ML-r2SCAN predicts that Zn4IrBa2 in I4/mmm has a largest spin moment within a sphere of 0.18 μB.

ML-r2SCAN shifted to the HSE06 gap gives K2SnF6 in P-3m1 a birefringence at long wavelengths of 0.0133.

ML-r2SCAN+SOC gives LuRb3Te6P2O2 in P2_1/c a conduction spin splitting of 0.0 meV.

ML-r2SCAN predicts that Sn2GaHf in P4/mmm has an absorption of a small sphere in water (400 to 700 nm) of 11.3 μm²/μm³.

ML-r2SCAN gives η-Co6W6C a net magnetic moment of 0.791 μB/atom.

ML-r2SCAN predicts that Sn5FeMn6Zr in P-6m2 has a log moment slope with log volume of 0.91.

ML-HSE06+SOC predicts that the interface of GaAs0.5625Sb0.4375 with Al0.25Ga0.75As0.6875P0.3125 grown on GaAs(110) has an estimated first layer's gap of 0.73 eV.

ML-r2SCAN gives Pd3Ir4FeZr4 in P6_3/mmc a Poisson ratio of 0.347.